Calculated results with some random noise added

SiO2 (P3221), Hf_int [+2], α-quartz by approximate r2SCAN (remark: The lowest form's or the saddle's largest moves, in the smaller cell and then in HSE06, add up to over 0.8 Å, so HSE06's value is less sure; At the highest saddle the closed shell isn't the lowest electronic state) → migration energy (along [0 0 1]) 1.53 eV